A fitted model's guesses for materials that may not exist (not simulated directly)

ordered Mn$_{2}$Al$_{0.5}$In$_{0.5}$Zn$_{6}$ in C2/m / ML-r2SCAN / resistivity scaling figure of merit ρλ for the best axis: 15.8 ×10⁻¹⁶ Ω m²
Y-Zr-Zn compound Y$_{4}$ZrZn$_{5}$ in P4/mmm / ML-r2SCAN / resistivity scaling figure of merit ρλ for the best axis: 15.1 ×10⁻¹⁶ Ω m²
Y$_{4}$As$_{3}$S in I4/mmm / ML-r2SCAN / resistivity scaling figure of merit ρλ for the best axis: 26.2 ×10⁻¹⁶ Ω m²
Mo2TaNbO in P4/mmm / ML-r2SCAN / resistivity scaling figure of merit ρλ for the best axis: 8.7 ×10⁻¹⁶ Ω m²